Estimated by a model fitted to DFT

When monoclinic hafnium oxide (11-1) deposited on monoclinic titanium trisulfide (001) is calculated with estimated r2SCAN+rVV10, the work of separation is 0.33 J m-2. We ran estimated r2SCAN+rVV10 on Fmmm Rb2P3(111) on P4/nmm BaZrN2(001) and found that its work of separation is 0.49 J m-2. We ran estimated r2SCAN+rVV10 on cubic iridium(100) deposited on orthorhombic Ru5Si3(110) and found that its work of separation is 5.39 J m-2. We ran estimated r2SCAN+rVV10 on trigonal Sm2O2Se(01-11) deposited on tetragonal AlInP2(100) [zincblende (110)] and found that its work of separation is 0.89 J m-2.